At the ML model of the study of adsorption in HSE06+D4 (starting from r2SCAN's structures) level, a HfGe4Bi5(010) slab [Pca2_1, no. 29] shows an energy of adsorption of sulfur from D4-corrected HSE06 of -0.2 eV. At the ML-RPBE level, a TiV2Ir9(111) slab [P4/mmm, no. 123] shows a ΔE_ads(OH) at the RPBE level of -0.5 eV. According to an ML model of the study of adsorption in HSE06 (starting from r2SCAN's structures), an ordered Ge0.5Si0.5(110) slab [F-43m, no. 216] has a HSE06-calculated hydrogen adsorption energy ΔE_H of -0.4 eV. According to an ML model of the study of adsorption in HSE06 (starting from r2SCAN's structures), a SnSb2O6(0001) slab [P-31m, no. 162] has a HSE06-calculated hydrogen adsorption energy ΔE_H of 0.7 eV. At the ML model of the study of adsorption in HSE06+D4 (starting from r2SCAN's structures) level, a BaLaCu4(102) slab [Pmmm, no. 47] shows a ΔE_ads(HCOO) at the HSE06-D4 level of -3.3 eV. According to ML-RPBE, a Nb3Cr3N(110) slab [Fd-3m, no. 227] has a ΔE_ads(CH3) at the RPBE level of -0.2 eV. According to an ML model of the study of adsorption in HSE06+D4 (starting from r2SCAN's structures), a CrNi2B4(013) slab [Immm, no. 71] has a ΔE_ads(CO) at the HSE06-D4 level of -1.6 eV. At the ML-r2SCAN meta-GGA level, a Ru4CuP2(100) slab [Pnma, no. 62] shows a H2O adsorption energy (r2SCAN) of -0.5 eV. According to ML-RPBE, the (110) surface of Ca3Y4S8 [C2/m] has a DFT-RPBE adsorption energy E_ads of O of -0.9 eV. According to ML-RPBE, a MoCrAl2B2(100) slab [Amm2, no. 38] has a DFT-RPBE adsorption energy E_ads of H of -0.5 eV. According to ML-r2SCAN meta-GGA, a Hg3OY3(10-11) slab [R-3, no. 148] has a ΔE_H* (r2SCAN) of -0.7 eV. According to an ML model of the study of adsorption in HSE06 (starting from r2SCAN's structures), a LiTi3N4(100) slab [C2/m, no. 12] has a HSE06-calculated sulfur adsorption energy ΔE_S of -0.4 eV. At the ML model of the study of adsorption in HSE06 (starting from r2SCAN's structures) level, a ScPaN2(001) slab [P4/mmm, no. 123] shows a HSE06-calculated oxygen adsorption energy ΔE_O of -1.8 eV. According to ML-RPBE, the (01-12) surface of Ti4In2BN [P-3m1] has a DFT-RPBE adsorption energy E_ads of H of -0.7 eV. At the ML-RPBE level, a KV12C8Se8(0001) slab [P-3m1, no. 164] shows a DFT-RPBE adsorption energy E_ads of N of 2.4 eV. According to an ML model of the study of adsorption in HSE06 (starting from r2SCAN's structures), a Cu2ZnGa2S5(010) slab [Cm, no. 8] has a CO adsorption energy (HSE06) of -0.6 eV.